{"formula": "GaSb₀.₅As₀.₅/Ga₀.₉₃₇₅Al₀.₀₆₂₅Sb heterojunction, (001) orientation, at the in-plane lattice constant of InAs", "xc": "ML-HSE06 + spin-orbit coupling", "remark": "this method failed a lab check", "hole barrier from the first layer into the second [eV]": -0.09}